Calculated results with some random noise added

When a scandium–nitrogen defect pair (Sc<sub>Hf</sub>–N<sub>O</sub>) in o-HfO<sub>2</sub> (space group Pca2<sub>1</sub>) is calculated with approximate HSE, the binding energy E<sub>b</sub> (> 0 is attractive) for N<sub>O</sub><sup>•••</sup> + Sc<sub>Hf</sub>′ ⇌ (N<sub>O</sub>-Sc<sub>Hf</sub>)<sup>••</sup> is 1.26 eV.
We ran approximate HSE on Bi on Si's site next to a vacancy of Si in diamond cubic Si (space group Fd-3m) and found that its binding energy E<sub>b</sub> (> 0 is attractive) for neutral defects is 2.15 eV.
When a scandium–nitrogen defect pair (Sc<sub>Zr</sub>–N<sub>O</sub>) in monoclinic ZrO<sub>2</sub> is calculated with approximate HSE (remark: the host may rearrange around N_O–Sc_Zr(+3)), the binding energy E<sub>b</sub> (> 0 is attractive) for N<sub>O</sub><sup>••••</sup> + Sc<sub>Zr</sub>′ ⇌ (N<sub>O</sub>-Sc<sub>Zr</sub>)<sup>•••</sup> is 1.25 eV.
When a nitrogen–nitrogen defect pair (N<sub>O</sub>–N<sub>O</sub>) in sapphire (Al<sub>2</sub>O<sub>3</sub>) is calculated with approximate HSE, the binding energy E<sub>b</sub> (> 0 is attractive) for N<sub>O</sub><sup>•</sup> + N<sub>O</sub><sup>•</sup> ⇌ (N<sub>O</sub>-N<sub>O</sub>)<sup>••</sup> is 3.52 eV.
We ran approximate HSE on F on N's site next to interstitial H in wurtzite GaN (space group P63mc) and found that its binding energy E<sub>b</sub> (> 0 is attractive) for F<sub>N</sub><sup>••</sup> + H<sub>i</sub><sup>•</sup> ⇌ (F<sub>N</sub>-H<sub>i</sub>)<sup>•••</sup> is -0.72 eV.
We ran approximate HSE on Al on Zr's site next to Ti on Hf's site in HfZrO4 (space group Pc) (an ordered alloy) (remark: the host may rearrange around Al_Zr–Ti_Hf(+1)) and found that its binding energy E<sub>b</sub> (> 0 is attractive) for Al<sub>Zr</sub><sup>×</sup> + Ti<sub>Hf</sub><sup>•</sup> ⇌ (Al<sub>Zr</sub>-Ti<sub>Hf</sub>)<sup>•</sup> is 0.05 eV.
We ran approximate HSE on a hydrogen–carbon defect pair (H<sub>i</sub>–C<sub>Si</sub>) in beta-Si<sub>3</sub>N<sub>4</sub> (space group P6<sub>3</sub>/m) and found that its binding energy E<sub>b</sub> (> 0 is attractive) for C<sub>Si</sub><sup>×</sup> + H<sub>i</sub>′ ⇌ (C<sub>Si</sub>-H<sub>i</sub>)′ is 2.02 eV.
We ran approximate HSE on a magnesium–gallium defect pair (Mg<sub>Ga</sub>–Ga<sub>As</sub>) in zincblende GaAs (space group F-43m) and found that its binding energy E<sub>b</sub> (> 0 is attractive) for Ga<sub>As</sub><sup>•</sup> + Mg<sub>Ga</sub>′ + 3 h⁺ ⇌ (Ga<sub>As</sub>-Mg<sub>Ga</sub>)<sup>•••</sup> is 0.92 eV.
When a hydrogen–vacancy defect pair (H<sub>i</sub>–v<sub>C</sub>) in C (space group Fd-3m) is calculated with approximate HSE, the binding energy E<sub>b</sub> (> 0 is attractive) for v<sub>C</sub><sup>×</sup> + H<sub>i</sub><sup>•</sup> ⇌ (v<sub>C</sub>-H<sub>i</sub>)<sup>•</sup> is 5.11 eV.
We ran approximate HSE on Li on Al's site next to interstitial H in wurtzite AlN (space group P63mc) and found that its binding energy E<sub>b</sub> (> 0 is attractive) for Li<sub>Al</sub><sup>×</sup> + H<sub>i</sub><sup>•</sup> ⇌ (Li<sub>Al</sub>-H<sub>i</sub>)<sup>•</sup> is 1.6 eV.
We ran approximate HSE on a tin–fluorine defect pair (Sn<sub>Zn</sub>–F<sub>O</sub>) in wurtzite ZnO (space group P6<sub>3</sub>mc) and found that its binding energy E<sub>b</sub> (> 0 is attractive) for F<sub>O</sub><sup>•</sup> + Sn<sub>Zn</sub><sup>••</sup> ⇌ (F<sub>O</sub>-Sn<sub>Zn</sub>)<sup>•••</sup> is -1.38 eV.
When a fluorine–arsenic defect pair (F<sub>i</sub>–As<sub>Si</sub>) in alpha-quartz SiO<sub>2</sub> is calculated with approximate HSE (remark: F_i can rearrange into a lower defect), the binding energy E<sub>b</sub> (> 0 is attractive) for As<sub>Si</sub><sup>•</sup> + F<sub>i</sub>′ ⇌ (As<sub>Si</sub>-F<sub>i</sub>)<sup>×</sup> is 1.62 eV.